# Learned estimates of DFT results for known or invented materials

glassy W0.75Pt0.25 by ML-DFT-r2SCAN (remark: a learned potential made the glass) => formation energy 0.21 eV/atom
Ga0.53Zn0.28Hf0.19O1.455 glass by ML-r²SCAN+rVV10 (remark: a learned potential made the glass) => formation energy -2.29 eV/atom
amorphous Zn89Mg11 oxide by ML-r²SCAN+rVV10 (remark: a learned potential made the glass) => formation energy -1.66 eV/atom
glassy Ca3Fe82P13Zr2 by ML-DFT-r2SCAN (remark: a learned potential made the glass) => formation energy -0.06 eV/atom